Rough figures, taken from calculations and perturbed at random

[approximate HSE06] Hf0.5Zr0.5O2 in hafnia's polar orthorhombic form, with Hf and Zr in alternate (001) planes, Al_Hf-Ta_Hf pair (remark: the host may rearrange around Al_Hf–Ta_Hf(+2)): +2/+1 level relative to the VBM = 0.2 eV
[approximate HSE06] orthorhombic Si2N2O, N atom occupying an O site: thermodynamic +1/0 level above the valence band = 0.64 eV
[approximate HSE06] α-Al2O3, F occupying one O site next to a single La atom replacing Al: thermodynamic charge transition level (+2/+1) from the valence band = 0.34 eV